ML estimates for materials that may not exist (not first-principles results)

We ran ML-r²SCAN and HSE06 on the copper gallium fluoride CuGaF6 (R-3) and found that its total infrared intensity is 2612 km/mol.

We ran ML-r²SCAN on the silver mercury scandium sulfide AgHg2ScS4 (Pmn2_1) and found that its total infrared intensity is 2904 km/mol.

We ran ML-r²SCAN+rVV10 and r²SCAN on the copper indium uranium telluride Cu2InUTe4 (I-42m) and found that its total infrared intensity is 789 km/mol.

When the calcium platinum oxide Ca4PtO6 (R-3c) is calculated with ML-r²SCAN and HSE06, the total infrared intensity is 7102 km/mol.

When CrC4N6 (P42/mnm) is calculated with ML-r²SCAN and HSE06, the total infrared intensity is 8514 km/mol.

When Cu2Ga2V3Al2O15 (P4_2nm) is calculated with ML-r²SCAN+U and HSE06, the total infrared intensity is 28107 km/mol.

We ran ML-r²SCAN on the strontium hafnium nitride SrHfN2 (P4/nmm) and found that its total infrared intensity is 5602 km/mol.

When potassium sulphate (K2SO4) (Fddd) is calculated with ML-r²SCAN, the total infrared intensity is 2807 km/mol.

We ran ML-r²SCAN on the tantalum iridium antimonide Ta4Ir5Sb5 (I-4) and found that its total infrared intensity is 3403 km/mol.

We ran ML-r²SCAN on Cu2SiSe3 (Cmc2_1) and found that its total infrared intensity is 1171 km/mol.

When Cs2Pb2(CO3)3 (I213) is calculated with ML-r²SCAN, the total infrared intensity is 11821 km/mol.

When RaZnC2O6 (C2/c) is calculated with ML-r²SCAN, the total infrared intensity is 7333 km/mol.

We ran ML-r²SCAN on the silver scandium oxide AgScO2 (P6_3/mmc) and found that its total infrared intensity is 3268 km/mol.

We ran ML-r²SCAN on CdYS2Cl (Pnma) and found that its total infrared intensity is 2022 km/mol.

When Ca4OS3 (P-43m) is calculated with ML-r²SCAN, the total infrared intensity is 3725 km/mol.

We ran ML-r²SCAN+rVV10 and r²SCAN on Ca4As2Te (I-42d) and found that its total infrared intensity is 2544 km/mol.

We ran ML-r²SCAN+rVV10 and r²SCAN on the potassium praseodymium selenide KPrSe2 (R-3m) and found that its total infrared intensity is 870 km/mol.

We ran ML-r²SCAN on V2NbMnSr2O11 (P6_3/m) and found that its total infrared intensity is 17600 km/mol.

We ran ML-r²SCAN+rVV10 and r²SCAN on the bismuth gallium sulfide Bi3GaS6 (R3m) and found that its total infrared intensity is 7124 km/mol.

When ZnInO5Sb (Pnma) is calculated with ML-r²SCAN and HSE06, the total infrared intensity is 4988 km/mol.

We ran ML-r²SCAN on Ag2SeO4 (Fddd) and found that its total infrared intensity is 2483 km/mol.

When the gadolinium copper aluminum sulfide GdCu3Al4S12 (Im-3) is calculated with ML-r²SCAN+U and PBEsol+U, the total infrared intensity is 9926 km/mol.

We ran ML-r²SCAN on Cu2SrGeS4 (I-42m) and found that its total infrared intensity is 1941 km/mol.

We ran ML-r²SCAN on Lu9La3As4O28 (Immm) and found that its total infrared intensity is 29033 km/mol.

We ran ML-r²SCAN on Sm3NSe3 (Pnma) and found that its total infrared intensity is 4975 km/mol.

We ran ML-r²SCAN+rVV10 and r²SCAN on the rubidium cerium yttrium sulfide Rb2CeYS4 (P2/m) and found that its total infrared intensity is 2813 km/mol.

We ran ML-r²SCAN+rVV10 and r²SCAN on the rubidium hafnium zirconium sulfide Rb2HfZrS6 (P2_12_12_1) and found that its total infrared intensity is 3062 km/mol.

When the magnesium manganese tin fluoride MgMnSnF6 (P-31c) is calculated with ML-r²SCAN+U and HSE06, the total infrared intensity is 3087 km/mol.

When SnZrSi2Se6 (R3) is calculated with ML-r²SCAN+rVV10 and r²SCAN, the total infrared intensity is 3274 km/mol.

We ran ML-r²SCAN+U and HSE06 on the indium molybdenum oxide InMo2O4 (Pnma) and found that its total infrared intensity is 6050 km/mol.

When MoMgSrBaO6 (F-43m) is calculated with ML-r²SCAN, the total infrared intensity is 11141 km/mol.

We ran ML-r²SCAN+U and HSE06 on the copper lanthanum chromium oxide Cu2LaCrO4 (P-3m1) and found that its total infrared intensity is 4732 km/mol.